Surrogate-model predictions

Q: What does surrogate HSE06 give for the Cu-Si pair (Cu<sub>Mo</sub>–Si<sub>S</sub>) in 2H-molybdenum disulfide [P6<sub>3</sub>/mmc] (remark: shallow levels aren't counted)?
A: The charge-state transition level (−/2−) referenced to the VBM is 0.98 eV.

Task: estimate the ML-predicted HSE06 result for the Mg-O pair (Mg<sub>Zn</sub>–O<sub>i</sub>) in zinc-blende ZnSe [F-43m] (remark: shallow levels aren't counted).
Answer: charge-state transition level (+/0) under the CBM 2.4 eV

Task: estimate the ML-estimated HSE06 result for the I-Zr pair (I<sub>N</sub>–Zr<sub>B</sub>) in c-boron nitride (remark: shallow levels aren't counted).
Answer: charge-state transition level (+/0) referenced to the VBM 5.26 eV

Task: estimate the ML-HSE06 result for the Y-N pair (Y<sub>Si</sub>–N<sub>i</sub>) in alpha-quartz silica [P3<sub>2</sub>21] (remark: shallow levels aren't counted).
Answer: charge-state transition level (+/0) referenced to the VBM 1.92 eV

Task: estimate the ML-HSE06 result for La on Ga's site next to interstitial N in wurtzite GaN [P63mc].
Answer: complex binding energy for neutral pair from neutral constituents (positive if bound) 0.26 eV

Q: What does ML-predicted r2SCAN give for interstitial vanadium diffusion in 3C-silicon carbide (net charge +4)?
A: The migration barrier is 2.88 eV.

Q: What does surrogate HSE06 give for the Sn-Ti pair (Sn<sub>Ce</sub>–Ti<sub>Ce</sub>) in cubic ceria (remark: shallow levels aren't counted)?
A: The charge-state transition level (2+/+) referenced to the VBM is 0.71 eV.

Task: estimate the ML-estimated HSE06 result for a Li-for-Ga substitution complexed with a K-for-Zn substitution in InGaZnO4 [No. 10] (an ordered alloy).
Answer: complex binding energy for (K<sub>Zn</sub>-Li<sub>Ga</sub>)<sup>•</sup> formed from K<sub>Zn</sub><sup>•</sup> + Li<sub>Ga</sub><sup>×</sup> (positive if bound) 1.66 eV